Estimated by a model fitted to DFT

At the ML-r²SCAN+rVV10 level, a film of hexagonal Zr₃Al₃C₅(0001) on cubic Rb₂PtCl₆(111) (remark: this method failed a lab check: work of separation) shows a work of interfacial separation of 1.6 J/m^2.
At the ML-r²SCAN+rVV10 level, Pnnm OsAs2(101) on F-43m ZnTe(100) shows a work of interfacial separation of 1.18 J/m^2.
At the ML-r²SCAN+rVV10 level, Fm-3m NbC(100) on Fm-3m Co2MnGa(100) shows a work of interfacial separation of 3.32 J/m^2.
According to ML-r²SCAN+rVV10, Fe(110) on Ga₂O₃(0001) (corundum type) (remark: this method failed a lab check: a work of adhesion's change between two substrates) has a work of separation (WoS) of 1.88 J/m^2.
At the ML-r²SCAN+rVV10 level, Pm-3m Ni3Si(110) on I23 Bi12GeO20(110) (remark: this method failed a lab check: work of separation) shows a work of interfacial separation of 1.83 J/m^2.
According to ML-r²SCAN+rVV10, a film of AlB2-type YSi₂(112̄0) on cubic FeNi₃(110) has a work of interfacial separation of 3.5 J/m^2.
According to ML-r²SCAN+rVV10, a film of β-WP₂(010) on cementite-type Cr₃C(001) has a work of interfacial separation of 5.18 J/m^2.
According to ML-r²SCAN+rVV10, a film of rhombohedral Sb₂Te₃(0001) on trigonal MgCl₂(0001) has a work of interfacial separation of 0.19 J/m^2.
At the ML-r²SCAN+rVV10 level, a film of tetragonal NbPd₃(001) on cubic CsBr(100) (remark: this method failed a lab check: work of separation) shows a work of interfacial separation of 0.64 J/m^2.
According to ML-r²SCAN+rVV10, a film of orthorhombic Y₃Ge₅(011) on hexagonal MoN(101̄0) has a work of interfacial separation of 2.63 J/m^2.
At the ML-r²SCAN+rVV10 level, a film of cubic TaIr₃(100) on fcc Al(111) shows a work of interfacial separation of 5.65 J/m^2.
At the ML-r²SCAN+rVV10 level, a film of monoclinic TaON(111̄) on hexagonal MnTe(101̄0) shows a work of interfacial separation of 0.45 J/m^2.
At the ML-r²SCAN+rVV10 level, a film of bcc W(110) on orthorhombic AlInN₂(010) [wurtzite (10-10)] (remark: this method failed a lab check: work of separation) shows a work of interfacial separation of 2.94 J/m^2.
At the ML-r²SCAN+rVV10 level, Pnma YF3(010) on Fm-3m NaF(100) shows a work of interfacial separation of 0.45 J/m^2.
At the ML-r²SCAN+rVV10 level, a film of tetragonal Zr₅Te₄(110) on trigonal Ac₂O₃(011̄1) (remark: this method failed a lab check: work of separation) shows a work of interfacial separation of 0.97 J/m^2.
At the ML-r²SCAN+rVV10 level, Sb(0001) on Mo2C(110) (ζ-Fe2N structure) (remark: this method has passed no lab check, and failed one on pairs that react) shows a work of separation (WoS) of 2.25 J/m^2.
At the ML-r²SCAN+rVV10 level, I4/mmm In(101) on Pnma MoGe2(100) shows a work of interfacial separation of 1.82 J/m^2.
According to ML-r²SCAN+rVV10, a film of rhombohedral Sb(0001) on rhombohedral MoB₂(101̄4) has a work of interfacial separation of 1.2 J/m^2.
According to ML-r²SCAN+rVV10, a film of cubic Co₂MnSi(111) on hexagonal PbI₂(0001) (remark: this method failed a lab check: work of separation) has a work of interfacial separation of 0.92 J/m^2.
According to ML-r²SCAN+rVV10, R-3m Y2C(10-14) on Fm-3m Cs2SnCl6(100) (remark: this method failed a lab check: work of separation) has a work of interfacial separation of 1.56 J/m^2.
At the ML-r²SCAN+rVV10 level, Ag(111) on Ti-ended 211 MAX-type Ti₂SnC(0001) (remark: this method has passed no lab check, and failed one on pairs that react) shows a work of separation (WoS) of 3.26 J/m^2.
At the ML-r²SCAN+rVV10 level, a film of rhombohedral GaF₃(011̄2) on monoclinic Te₂O₅(001) shows a work of interfacial separation of 1.59 J/m^2.
At the ML-r²SCAN+rVV10 level, a film of tetragonal CuAu(101) on tetragonal Zr₅Te₄(110) shows a work of interfacial separation of 1.49 J/m^2.
At the ML-r²SCAN+rVV10 level, a film of palmierite-type Ba₃V₂O₈(0001) on rhombohedral ZnTiO₃(0001) shows a work of interfacial separation of 1.17 J/m^2.
At the ML-r²SCAN+rVV10 level, Im-3m Mo(111) on F-43m CdTe(111)A (remark: this method failed a lab check: work of separation) shows a work of interfacial separation of 2.15 J/m^2.
At the ML-r²SCAN+rVV10 level, a film of tetragonal Mo₂B(001) on hexagonal NbAu₂(101̄0) shows a work of interfacial separation of 4.75 J/m^2.
At the ML-r²SCAN+rVV10 level, Ir(001) on shcherbinaite-type V₂O₅(001) (remark: this method failed a lab check: a work of adhesion's change between two substrates) shows a work of separation (WoS) of 1.16 J/m^2.
At the ML-r²SCAN+rVV10 level, P6/mmm LaZn5(10-10) on P4/mmm NbIr(100) shows a work of interfacial separation of 3.71 J/m^2.
At the ML-r²SCAN+rVV10 level, a film of tetragonal GeO₂(100) on tetragonal CuInSe₂(101) shows a work of interfacial separation of 0.27 J/m^2.
At the ML-r²SCAN+rVV10 level, P63/mmc NbSe2(0001) on P-31c Ti3O(0001) shows a work of interfacial separation of 3.11 J/m^2.
At the ML-r²SCAN+rVV10 level, a film of rhombohedral Ni₃Se₂(101̄1) on orthorhombic YSi(001) shows a work of interfacial separation of 1.76 J/m^2.
At the ML-r²SCAN+rVV10 level, a film of orthorhombic Sr₃Sn₂O₇(100) on orthorhombic Sr₂Ta₂O₇(010) shows a work of interfacial separation of 0.77 J/m^2.